# Surrogate-model predictions for known or invented materials (not first-principles results)

Formula & Symmetry & Functional & Drude plasma energy (maximum over directions) [eV] \\
\hline
Nb8S3 & C2/m & ML-r²SCAN & 2.7 \\